# A fitted model's guesses for possibly hypothetical materials

At the ML-r2SCAN level, K2Pd(SeO4)2 in P-1 (at 300 K) shows a thermal-conductivity-weighted median phonon lifetime of 2.7 ps. According to ML-r2SCAN+rVV10, MnZn2CdS4 in Fmm2 (absolute temperature 300 K) has a thermal-conductivity-weighted median phonon lifetime of 77 ps. According to ML-r2SCAN+U, Ge3MoO6 in C2221 (at 300 K) has a thermal-conductivity-weighted median phonon lifetime of 10 ps. At the ML-r2SCAN level, KSmW2O8 in C2/c (at 300 K) shows a thermal-conductivity-weighted median phonon lifetime of 7 ps. At the ML-r2SCAN+U level, CeMoBO6 in P21/c (absolute temperature 300 K) shows a thermal-conductivity-weighted median phonon lifetime of 4 ps. According to ML-r2SCAN, sinoite (Si2ON2) (absolute temperature 300 K) has a thermal-conductivity-weighted median phonon lifetime of 41 ps. At the ML-r2SCAN level, Ba16FeAsRuO19 in P-42m (absolute temperature 300 K) shows a thermal-conductivity-weighted median phonon lifetime of 7 ps. At the ML-r2SCAN level, TlMoSe4F in P21/c (absolute temperature 300 K) shows a thermal-conductivity-weighted median phonon lifetime of 4 ps. According to ML-r2SCAN, Ga4CO4 in Cmc21 (absolute temperature 300 K) has a thermal-conductivity-weighted median phonon lifetime of 67 ps. According to ML-r2SCAN, La3ONSe2 in C2/m (absolute temperature 300 K) has a thermal-conductivity-weighted median phonon lifetime of 10 ps. According to ML-r2SCAN, BaGe(PO4)2 in C2/m (absolute temperature 300 K) has a thermal-conductivity-weighted median phonon lifetime of 3.0 ps. At the ML-r2SCAN level, NaBiSb2O7 in Pa-3 (absolute temperature 300 K) shows a thermal-conductivity-weighted median phonon lifetime of 9 ps.